Rough figures, taken from calculations and perturbed at random

Within approximate r2SCAN, mobile interstitial He in charge state 0 in CaF2 (Fm-3m) (fluorite-type) is found to have a migration barrier (in all three dimensions) of 2.17 eV. Within approximate r2SCAN, interstitially diffusing Si carrying total charge 0 in C (Fd-3m) (diamond-cubic, unpaired electrons: 2) (remark: If the spin changes on the way, to 0 unpaired electrons, the barrier in r2SCAN could be as low as 4.75 eV; If the spin changes on the way, to 0 unpaired electrons, the barrier in HSE06 could be as low as 4.83 eV, or lower if opposite spins part) is found to have a migration barrier (in all three dimensions) of 6.2 eV. Vacancy-mediated S_O (V_O partner) carrying total charge +2 in monoclinic HfO2 was studied in approximate r2SCAN, where its kinetic barrier to long-range diffusion (within the (1 0 0) plane) equals 1.87 eV. Br_i [+1] in SiGe (ordered zinc-blende) was studied in approximate HSE06 (remark: At the highest saddle the closed shell isn't the lowest electronic state), where its rate-limiting migration barrier (in all three dimensions) equals 2.1 eV. Co substituting Ni and migrating via a Ni vacancy in Ni (Fm-3m) (fcc) was studied in approximate r2SCAN, where its long-range migration barrier (in all three dimensions) equals 1.15 eV. Migration of interstitial Ti in ZrSiO4 (I41/amd) (zircon-type, charge +4) was studied in approximate r2SCAN (remark: In r2SCAN a form with the displaced host atom further from the guest, or the host further rearranged, lies up to 0.6 eV below the lowest compact form), where its migration barrier (along [0 0 1]) equals 0.06 eV. Ta(i) in the +5 charge state in Y2O3 (bixbyite) was studied in approximate r2SCAN (remark: r2SCAN's barrier changed by -0.42 eV from the smaller supercell to the larger, so it may not be converged in the cell's size; In r2SCAN a form with the displaced host atom further from the guest, or the host further rearranged, lies up to 0.8 eV below the lowest compact form), where its migration barrier (in all three dimensions) equals 1.61 eV. Co in interstitial configuration [0] in AlN (P63mc) (wurtzite, unpaired electrons: 1) was studied in approximate r2SCAN (remark: The lowest form's or the saddle's largest moves, in the smaller cell and then in HSE06, add up to over 0.8 Å, so HSE06's value is less sure), where its migration barrier (within the (0 0 1) plane) equals 0.84 eV. Within approximate r2SCAN, Cd_Zn with a neighbouring V_Zn, q = -2 in ZnS (zinc-blende) is found to have a hopping barrier for long-range diffusion (in all three dimensions) of 1.2 eV. S in interstitial configuration in the 0 charge state in SnO (tetragonal) was studied in approximate r2SCAN, where its migration barrier (within the (0 0 1) plane) equals 0.98 eV. Diffusing N interstitials in charge state -1 in TiO2 (I41/amd) (anatase) was studied in approximate r2SCAN, where its energy barrier for diffusion (excluding formation) (within the (0 0 1) plane) equals 1.94 eV. Within approximate r2SCAN, Zr_i^+2 in SiO2 (α-quartz, unpaired electrons: 2) is found to have a migration barrier (along [0 0 1]) of 0.24 eV. Within approximate r2SCAN, Cl_O with a neighbouring V_O carrying total charge +3 in rhombohedral LaAlO3 (remark: The guest and the vacancy have formal charges of one sign, so they may repel, and be kept together only by the definition) is found to have a migration barrier (in all three dimensions) of 1.33 eV. The Mo_Rh-V_Rh pair in Rh (Fm-3m) (fcc) was studied in approximate r2SCAN, where its long-range migration barrier (in all three dimensions) equals 2.04 eV. Within approximate r2SCAN, Pd(i) in the 0 charge state in quartz-type GeO2 is found to have a rate-limiting migration barrier (along [0 0 1]) of 0.05 eV. Within approximate r2SCAN, interstitial Sb atoms carrying total charge +1 in BN (hexagonal, unpaired electrons: 2) is found to have a migration barrier (within the (0 0 1) plane) of 0.1 eV. Within approximate r2SCAN, the 0 state of diffusing He interstitials in InGaZnO4 (P2/m) (ordered crystalline) is found to have an activation energy for migration (along [0 1 0]) of 0.89 eV. Within approximate r2SCAN, the +2 state of Pt_i in La2O3 (hexagonal) is found to have a migration barrier (within the (0 0 1) plane) of 2.27 eV. Within approximate HSE06, the -1 state of N in interstitial configuration in MoS2 (bulk 2H) is found to have a migration enthalpy (within the (0 0 1) plane) of 3.05 eV. Sc-site Ca with an adjacent Sc vacancy in the -4 charge state in bixbyite Sc2O3 was studied in approximate r2SCAN (remark: The guest and the vacancy have formal charges of one sign, so they may repel, and be kept together only by the definition), where its diffusion barrier (in all three dimensions) equals 2.91 eV. Within approximate r2SCAN, the +2 state of diffusing Be interstitials in Y3Al5O12 (garnet) is found to have a migration barrier (in all three dimensions) of 0.88 eV. Ru_i carrying total charge +1 in Al2O3 (R-3c) (corundum, unpaired electrons: 1) was studied in approximate r2SCAN, where its hopping barrier for long-range diffusion (within the (0 0 1) plane) equals 2.8 eV. Within approximate r2SCAN, Te on Si moving with a neighbouring V_Si [+1] in 3C-SiC (unpaired electrons: 1) is found to have a migration barrier (in all three dimensions) of 6.15 eV. Co migration by the interstitial mechanism in WS2 (P63/mmc) (bulk 2H, charge +1, unpaired electrons: 2) was studied in approximate HSE06, where its migration energy (within the (0 0 1) plane) equals 0.66 eV.